Machine-learning estimates, not calculations

We ran ML-HSE06 on a sodium–sodium defect pair (Na_Hf–Na_Hf) in monoclinic HfO2 in #14 and found that its binding energy (positive if they attract) (Fermi level at mid-gap) is -1.68 eV.